Surrogate-model predictions

According to ML-DFT-HSE06, a complex of a Zr atom occupying a Hf lattice site and an As atom occupying an O lattice site (Zr_Hf–As_O) in ferroelectric orthorhombic hafnium(IV) oxide has a binding energy (positive if they attract) (As_O(+5) + Zr_Hf(0) → As_O–Zr_Hf(+5)) of 0.15 eV.